Predictions of a model fitted to DFT for real and hypothetical materials (not first-principles results)

Formula  Method  Remark  Electron barrier [eV]
1L-GeSe on an In (101) electrode  ML-r2SCAN+rVV10 with HSE06 band edges  this method failed a lab check  0.72
1L-GaSe on a PdBi2 electrode  ML-r2SCAN+rVV10 with HSE06 band edges  this method failed a lab check  0.51
monolayer SnS on Td-MoTe2  ML-r2SCAN+rVV10 with HSE06 band edges  this method failed a lab check  1.62
1L-WSe2 on an Y (0001) electrode  ML-r2SCAN+rVV10 with HSE06 band edges  this method failed a lab check  0.73
1L-Bi2Se3 on an AuIn2 (111) electrode  ML-r2SCAN+rVV10 with HSE06 band edges  this method failed a lab check  -0.85
monolayer Bi2Se3 on PdTe2  ML-r2SCAN+rVV10 with HSE06 band edges  this method failed a lab check  -0.56
1L-ZrSe2 on a RuAl (110) electrode  ML-r2SCAN+rVV10 with HSE06 band edges  this method failed a lab check  0.36
1L-PtTe2 on a Rh (110) electrode  ML-r2SCAN+rVV10 with HSE06 band edges  this method failed a lab check  1.03
1L-BiOCl on an Os (0001) electrode  ML-r2SCAN+rVV10 with HSE06 band edges  this method failed a lab check  -0.11
1L-BiOCl on a PdBi2 electrode  ML-r2SCAN+rVV10 with HSE06 band edges  this method failed a lab check  -0.34
1L-MoSSe (S side down) on a Sc (0001) electrode  ML-r2SCAN+rVV10 with HSE06 band edges  this method failed a lab check  0.64
1L-WS2 on an As (0001) electrode  ML-r2SCAN+rVV10 with HSE06 band edges  this method failed a lab check  0.55
1L-GaS on a Zr (0001) electrode  ML-r2SCAN+rVV10 with HSE06 band edges  this method failed a lab check  1.69
1L-antimonene on a Zn (0001) electrode  ML-r2SCAN+rVV10 with HSE06 band edges  this method failed a lab check  0.71
1L-ZrS3 on a VTe2 electrode  ML-r2SCAN+rVV10 with HSE06 band edges  this method failed a lab check  0.27
1L-WSi2N4 on a Ta2Se electrode  ML-r2SCAN+rVV10 with HSE06 band edges  this method failed a lab check  0.84